Approximate values: calculated results with some random noise added.

In this work, the complex binding energy (energy cost of separating the pair) for neutral defects for the B_{Si}–F_{i} center in c-Si at the approximate DFT-HSE06 level is 2.3 eV.
For the 3D migration barrier of Hf migration by the interstitial mechanism in SrTiO3 (I4/mcm, tetragonal, charge +4), approximate DFT-r2SCAN yields 3.05 eV.
The approximate DFT-r2SCAN value of the 3D migration barrier for Ta diffusing interstitially in GaP (gallium phosphide) (F-43m, #216, zinc-blende, q=+2, unpaired electrons: 3) (remark: If the spin changes on the way, to 1 unpaired electrons, the barrier in r2SCAN could be as low as 1.89 eV; If the spin changes on the way, to 1 unpaired electrons, the barrier in HSE06 could be as low as 2.06 eV) is 2.05 eV.
We consider Si0.75Ge0.25 on (001) Si with B substitution for either Ge or Si at the interface (1.69×10¹⁴ per cm²) (remark: the alloy is an ordered stand-in), for which the approximate DFT-r2SCAN relative energy (Si site in the 2nd Si atomic layer vs. main interface site) is about 0.0 eV.
The approximate DFT-r2SCAN data give the highest TS energy among impurity hops for vacancy-mediated Cl diffusion on the O sublattice in Ga2O3 (gallium oxide) (C2/m, #12, β-phase, q=+3) (remark: The guest and the vacancy have formal charges of one sign, so they may repel, and be kept together only by the definition) as 1.55 eV.
We report the approximate DFT-HSE06 energy of partitioning from GaAs into AlAs for Mg substituting for Al or Ga at the AlAs/GaAs(001) interface (1.56×10¹⁴ per cm²) as 0.14 eV.
Within approximate DFT-r2SCAN, the highest TS energy among impurity hops for vacancy-mediated C diffusion on the O sublattice in La2O3 (lanthanum oxide) (P-3m1, #164, hexagonal, q=0) comes to about 0.37 eV.
Modelling RbI(100) [Fm-3m] deposited on Ba2ZrO4(001) [I4/mmm] with approximate r²SCAN+rVV10 with HSE06 band edges, one finds that the conduction band step from the substrate to the film is -0.8 eV.
Checked the approximate DFT-HSE06 complex binding energy (energy cost of separating the pair) for neutral defects for the Cl_{O}–Li_{Zn} center in wurtzite ZnO (remark: a level of Li_Zn(0) may be missing; Li_Zn probably holds its hole too weakly here) and got 3.72 eV.
With approximate DFT-r2SCAN, the rigid work of separation for PtTa/a-SiO2 (remark: a learned potential made the glass) is 1.33 J/m2.
Question: For the sulfur dopant occupying the silicon position next to 3 Ge and 1 Si (site 1) within amorphous Ti0.50(Si,Ge)0.50 in contact with Si0.5Ge0.5 (wide sample 6), what is the segregation energy relative to the bulk in approximate r²SCAN (VASP, unrelaxed)? Answer: about -1.63 eV.
Method: approximate r²SCAN+rVV10 with HSE06 band edges; property: valence band step from the top layer to the bottom layer; structure: the 2D heterostructure MoSi2N4/GaS (remark: this method failed a lab check: barrier for holes); value: about -1.2 eV.
We consider Be migration by the vacancy mechanism in ZnSe (F-43m, zinc-blende, on Zn's site, paired with a vacancy of Zn, charge -2), for which the approximate DFT-HSE06 3D migration barrier is about 1.55 eV.
Here the complex binding energy (energy cost of separating the pair) for EF = Ev + Eg/2 for the S_{O}–W_{Hf} center in m-HfO2 (remark: a level of S_O–W_Hf may be missing) is given by approximate DFT-HSE06 as 0.39 eV.
Based on approximate r²SCAN with hybrid band edges, the hole tunneling barrier for 4H-SiC with an a-Zr0.8Hf0.2O2 overlayer (remark: a learned potential made the glass) is estimated at about 2.34 eV.
The approximate dielectric-dependent hybrid with spin–orbit coupling data give the conduction band step from the first layer to the second layer for β-Al0.5In0.25Ga1.25O3/β-Ga2O3 on β-Al0.5Ga1.5O3(010) as about -0.1 eV.
For reference, the approximate DFT-r2SCAN E_mig within the (0 0 1) plane for vanadium diffusing interstitially in BeO (beryllium oxide) (P6_3mc, #186, wurtzite, q=+2, unpaired electrons: 3) is 1.93 eV.
The short answer is that the approximate r²SCAN+rVV10 with HSE06 band edges conduction band step from the substrate to the film for Bi2Te2S(0001) [R-3m] deposited on Cu2HgSiS4(010) [Pmn2_1] is about -1.04 eV.
